Task: estimate the ML-r2SCAN result for a Cr contact to ZnS(110).
Answer: interface energy 1.71 J/m²